{"compound": "Y2HfO5", "space_group": "No. 12", "method": "ML-r²SCAN", "remark": "without LO-TO splitting", "highest optical phonon frequency at Γ [1/cm]": 742}
{"compound": "Zn7Ag8GeTe8", "space_group": "P213", "method": "ML-r²SCAN", "remark": "without LO-TO splitting", "highest optical phonon frequency at Γ [1/cm]": 200}
{"compound": "La3YEr2Te6", "space_group": "No. 38", "method": "ML-r2SCAN+rVV10", "remark": "without LO-TO splitting", "highest optical phonon frequency at Γ [1/cm]": 165}
{"compound": "Cs2AsP3Ir2O16", "space_group": "No. 160", "method": "ML-r²SCAN", "remark": "without LO-TO splitting", "highest optical phonon frequency at Γ [1/cm]": 1133}